Estimates, from a fitted model

# ML-estimated formation enthalpy [eV/atom]; ML-estimated room-temperature thermal conductivity [W/(m K)]
Cu1.92O0.7566I0.0234N0.3 = -0.29 2.5
HfAl1.17Zn1.83 = -0.42 46
Te1.3Bi2Se1.7 = -0.23 1.0
GaClO = -1.9 6.4
Co5Si3 = -0.45 13
Ni3Bi = -0.02 17
CsAsO2 = -1.7 1.3
FeNi5 = -0.08 110
YRu2 = -0.26 14
Co2HIn = -0.02 21
GaF2 = -2.6 3.7
Ti5Ir = -0.37 11
YCo = -0.17 14
ScSI = -1.9 3.0
CeC = -0.47 11
AlCrO3 (Pnma) = -2.9 7.7
CaB4O7 = -2.9 12
TlPd2IBr4 = -0.51 0.64
Ag3TbF6 = -2.4 0.72
LiEuO2 = -2.9 4.8
LiGa3 = -0.21 55
Cs2PdF4 = -2.4 1.1
Ti3Cu2 = -0.08 21